Surrogate-model predictions

Task: estimate the ML-estimated HSE06 result for a single K interstitial with the N monovacancy as its nearest neighbour in wurtzite AlN (remark: shallow levels aren't counted).
Answer: ε(0/-1) referenced to the valence band edge 4.67 eV

Task: estimate the ML-HSE06 result for the S_O-H_i complex in polar orthorhombic HfO2 (remark: shallow levels aren't counted).
Answer: E(+3/+1) − E_VBM 1.83 eV

Q: What does estimated HSE06 give for one Si atom in place of a host C atom and the Mg-on-Si substitution side by side in 4H-SiC (remark: shallow levels aren't counted)?
A: The +3/+2 charge-state transition energy above the VBM is 0.17 eV.

Task: estimate the estimated HSE06 result for interstitial C next to interstitial Cr in α-Al2O3 in R-3c (remark: shallow levels aren't counted).
Answer: E(+6/+4) − E_VBM 1.45 eV

Task: estimate the ML-estimated HSE06 result for a complex of Br in place of one O atom and Na replacing a Si atom in α-quartz SiO2 in P3221 (remark: shallow levels aren't counted).
Answer: ε(0/-1) − E_V 3.23 eV